Estimates, from a fitted model

Columns: ML-estimated atomic volume [Å³]; ML-estimated coefficient of thermal conductivity [W/m·K]; ML-estimated Debye temperature [K]; ML-estimated elastic modulus [gigapascals]; ML-estimated highest zone-centre phonon frequency [meV]
P2SO7: 13.2, 3.55, 333, 39, 172
KP2H4PdO9 (P-1): 11.9, 2.15, 318, 39, 322
F8Na4Zr: 13.2, 1.98, 393, 60, 66.2
Sr2HoCoCu2O7: 12.8, 3.00, 411, 160, 78.9
SrMn12Te6: 21, 1.53, 225, 61, 30.9
PdAgBr3O9: 15.4, 1.36, 206, 32, 105
Cu3Si3Ag2: 14.5, 44.1, 326, 120, 45.2
AlSi3: 18.2, 32.4, 522, 120, 59.0
LiBH6N2: 8.3, 2.08, 425, 28, 419
La5V3S6Rh7: 18.7, 2.25, 260, 120, 44.6
Rb3GeSbSe7: 32, 0.487, 147, 22, 37.0
LuSbH5CO7: 10.8, 1.06, 301, 46, 368
Fe4CoAsPd2 (I4/mcm): 13.2, 13.1, 300, 140, 35.8